Estimated by a model fitted to DFT

crystal, symmetry, case, theory, remark, result
wurtzite GaN, -, Ge_Ga-Ga_i pair, ML-HSE06, -, pair binding energy (Ge_Ga(+1) + Ga_i(+3) → Ge_Ga–Ga_i(+4)) -1.53 eV
4H-SiC, -, nitrogen atom at an interstitial site beside boron in place of one carbon atom, ML-predicted HSE06, -, energy gain upon B_C(-1) + N_i(+1) → B_C–N_i(0) 1.85 eV
bixbyite In2O3, -, Ta interstitial [+3], ML-predicted r2SCAN, -, rate-limiting migration barrier 1.77 eV
wurtzite ZnO, -, hydrogen atom at an interstitial site beside phosphorus replacing a zinc atom, ML-HSE06, shallow levels aren't counted, transition level above valence band (+4/+2) 1.18 eV
monoclinic ZrO2, -, Sr-on-Zr substitution directly beside Cl at an interstitial site, surrogate HSE06, -, binding energy at E_F = the conduction band's bottom 0.36 eV
diamond, -, N in place of one C atom beside Au substituting for C, surrogate HSE06, shallow levels aren't counted, thermodynamic +1/0 level above the valence band 0.88 eV
monoclinic HfO2, -, Li_Hf-P_O complex, ML-HSE06, -, binding energy at E_F = mid-gap 2.41 eV
2H-MoS2, P63/mmc, F_S-Ga_S complex, ML-estimated HSE06, -, pair binding energy (F_S(0) + Ga_S(0) → F_S–Ga_S(0)) 0.72 eV
zinc-blende ZnSe, -, Si_Zn-W_Zn pair, surrogate HSE06, shallow levels aren't counted, transition level below conduction band (+1/0) 0.3 eV
rutile SnO2, -, C_O-Sb_Sn pair, estimated HSE06, shallow levels aren't counted, energy of the +5/+3 transition above the valence band top 1.23 eV
InGaZnO4, P2/m, "complex of a Ca atom occupying a Zn site and a Cr interstitial, an ordered alloy", ML-predicted HSE06, -, reaction energy gain for Ca_Zn(0) + Cr_i(+4) → Ca_Zn–Cr_i(+4) 0.05 eV
NiSi, Pnma, "Mn on Si moving with a neighbouring V_Si, orthorhombic", ML-predicted r2SCAN, -, long-range migration barrier 1.78 eV
2H-WS2, P63/mmc, O_S substitutional defect next to P substituting for W, ML-estimated HSE06, -, binding energy (attraction positive) for O_S(0) + P_W(0) → O_S–P_W(0) 0.07 eV
zinc-blende AlAs, -, Al monovacancy as a nearest neighbour of the H_i defect, ML-HSE06, shallow levels aren't counted, energy of the -1/-2 transition above the valence band top 1.31 eV
α-Al2O3, -, Sn_Al-W_Al complex, estimated HSE06, -, fixed-charge binding energy for Sn_Al(-1) + W_Al(-1) → Sn_Al–W_Al(-2) 0.5 eV
zinc-blende InP, -, complex of cadmium in place of one indium atom and lanthanum at an indium site, ML-estimated HSE06, -, binding energy when E_F lies at mid-gap 0.03 eV